Estimated by a model fitted to DFT

Within surrogate HSE, Sb on B's site next to a vacancy of As in cubic BAs (F-43m) is found to have a pairing energy for Fermi energy at mid-gap (isolated defects minus complex) of 3.4 eV.

The (N_i–Na_Si) defect complex in α-quartz SiO2 was studied in estimated HSE, where its pairing energy for Na_Si^{0} + N_i^{+} ⇌ (Na_Si-N_i)^{+} (isolated defects minus complex) equals 3.76 eV.

The (Co_i–Vac_O) defect complex in cubic Y2O3 (Ia-3) was studied in ML-HSE, where its pairing energy for Vac_O^{-} + Co_i^{-} ⇌ (Vac_O-Co_i)^{2-} (isolated defects minus complex) equals 0.71 eV.

Within ML-estimated HSE, the (Cu_i–C_O) defect complex in monoclinic ZrO2 (P21/c) is found to have a pairing energy for Fermi energy at mid-gap (isolated defects minus complex) of 0.17 eV.

The (Ta_Hf–Cd_Hf) defect complex in baddeleyite-type HfO2 was studied in estimated HSE, where its pairing energy for neutral pair from neutral constituents (isolated defects minus complex) equals 3.88 eV.

The (Ta_Al–As_Al) defect complex in rhombohedral LaAlO3 (R-3c) was studied in ML-estimated HSE, where its pairing energy for As_Al^{0} + Ta_Al^{+} ⇌ (As_Al-Ta_Al)^{+} (isolated defects minus complex) equals 0.32 eV.

The (Be_i–Si_In) defect complex in zinc-blende InP was studied in ML-estimated HSE, where its pairing energy for Si_In^{+} + Be_i^{0} ⇌ (Si_In-Be_i)^{+} (isolated defects minus complex) equals 0.48 eV.

Within surrogate HSE, the (Se_O–Li_Zn) defect complex in wurtzite ZnO is found to have a pairing energy for Fermi energy at the valence band edge (isolated defects minus complex) of 2.62 eV.